Neural-network predictions for materials that may not exist (not simulated directly)

amorphous indium germanium zinc oxide (Ge/(In+Ge+Zn) = 0.21, Zn/(In+Ge+Zn) = 0.15) by ML-r²SCAN (remark: a learned potential made the glass) → ε_s 14.3
amorphous Se-Si-P (11 at.% Si and 6 at.% P, balance Se) by ML-r²SCAN (remark: a learned potential made the glass) → ε_s 7.6
amorphous Ga29As21Te50 by ML-r²SCAN (remark: a learned potential made the glass) → ε_s 17.7
amorphous Mo75Mg16Al9 oxide by ML-r²SCAN (remark: a learned potential made the glass) → ε_s 10.9
amorphous phosphorus barium oxide (Ba/(P+Ba) = 0.27) by ML-r²SCAN (remark: a learned potential made the glass) → ε_s 7.32
amorphous hafnium silicon zirconium tantalum oxide (Si/(Hf+Si+Zr+Ta) = 0.11, Zr/(Hf+Si+Zr+Ta) = 0.09, Ta/(Hf+Si+Zr+Ta) = 0.06) by ML-r²SCAN (remark: a learned potential made the glass) → ε_s 17.4
amorphous hafnium zirconium niobium oxide (Zr/(Hf+Zr+Nb) = 0.34, Nb/(Hf+Zr+Nb) = 0.19) by ML-r²SCAN (remark: a learned potential made the glass) → ε_s 21.6
amorphous Fe oxynitride with 42% N by ML-r²SCAN (remark: a learned potential made the glass) → ε_s 17.0
amorphous aluminum boron silicon oxide (B/(Al+B+Si) = 0.22, Si/(Al+B+Si) = 0.11) by ML-r²SCAN (remark: a learned potential made the glass) → ε_s 6.83
amorphous Zr-Ti-Te-O (cation ratio Zr:Ti:Te = 83:10:7) by ML-r²SCAN (remark: a learned potential made the glass) → ε_s 23.5
amorphous Se-Te-Ge (30 at.% Te and 28 at.% Ge, balance Se) by ML-r²SCAN (remark: a learned potential made the glass) → ε_s 13.3
amorphous hafnium aluminum zirconium oxide (Al/(Hf+Al+Zr) = 0.36, Zr/(Hf+Al+Zr) = 0.12) by ML-r²SCAN (remark: a learned potential made the glass) → ε_s 16.2
amorphous La-In-Sr-S (18 at.% In, 17 at.% Sr and 5 at.% S, balance La) by ML-r²SCAN (remark: a learned potential made the glass) → ε_s 19.4
amorphous potassium zirconium gallium oxide (Zr/(K+Zr+Ga) = 0.39, Ga/(K+Zr+Ga) = 0.17) by ML-r²SCAN (remark: a learned potential made the glass) → ε_s 12.9
amorphous SiAlYON (21.7 at.% Si, 14.3 at.% Al, 4.9 at.% Y, 32.5 at.% O and 26.6 at.% N) by ML-r²SCAN (remark: a learned potential made the glass) → ε_s 9.3
amorphous hafnium yttrium scandium oxide (Y/(Hf+Y+Sc) = 0.28, Sc/(Hf+Y+Sc) = 0.15) by ML-r²SCAN (remark: a learned potential made the glass) → ε_s 19.5
amorphous Sn44In42Zn14 oxide by ML-r²SCAN (remark: a learned potential made the glass) → ε_s 15.4
amorphous niobium hafnium tellurium oxide (Hf/(Nb+Hf+Te) = 0.42, Te/(Nb+Hf+Te) = 0.09) by ML-r²SCAN (remark: a learned potential made the glass) → ε_s 19.9
amorphous silicon boron titanium oxide (B/(Si+B+Ti) = 0.14, Ti/(Si+B+Ti) = 0.11) by ML-r²SCAN (remark: a learned potential made the glass) → ε_s 4.26
amorphous Ge20Ta58Se22 by ML-r²SCAN (remark: a learned potential made the glass) → ε_s 18.4
amorphous Si88Sr12 oxide by ML-r²SCAN (remark: a learned potential made the glass) → ε_s 5.09
amorphous indium tin tungsten magnesium oxide (Sn/(In+Sn+W+Mg) = 0.29, W/(In+Sn+W+Mg) = 0.14, Mg/(In+Sn+W+Mg) = 0.12) by ML-r²SCAN (remark: a learned potential made the glass) → ε_s 15.5
amorphous magnesium silicon oxide (Si/(Mg+Si) = 0.45) by ML-r²SCAN (remark: a learned potential made the glass) → ε_s 7.38
amorphous aluminum hafnium lanthanum oxide (Hf/(Al+Hf+La) = 0.36, La/(Al+Hf+La) = 0.2) by ML-r²SCAN (remark: a learned potential made the glass) → ε_s 15.9
amorphous Se-Ag-Te (7 at.% Ag and 6 at.% Te, balance Se) by ML-r²SCAN (remark: a learned potential made the glass) → ε_s 14.1
amorphous Ti62In38 oxide by ML-r²SCAN (remark: a learned potential made the glass) → ε_s 24.7
amorphous indium tin tungsten oxide (Sn/(In+Sn+W) = 0.32, W/(In+Sn+W) = 0.13) by ML-r²SCAN (remark: a learned potential made the glass) → ε_s 16.1
amorphous La45Nb34W21 oxide by ML-r²SCAN (remark: a learned potential made the glass) → ε_s 18.7
amorphous SiLaON (23.5 at.% Si, 17.8 at.% La, 28.8 at.% O and 29.9 at.% N) by ML-r²SCAN (remark: a learned potential made the glass) → ε_s 16.7
amorphous Si49W34Ca17 oxynitride with 18% N by ML-r²SCAN (remark: a learned potential made the glass) → ε_s 8.3
amorphous In47Sn38Ge15 oxide by ML-r²SCAN (remark: a learned potential made the glass) → ε_s 14.6
amorphous aluminum silicon zinc oxide (Si/(Al+Si+Zn) = 0.37, Zn/(Al+Si+Zn) = 0.02) by ML-r²SCAN (remark: a learned potential made the glass) → ε_s 6.61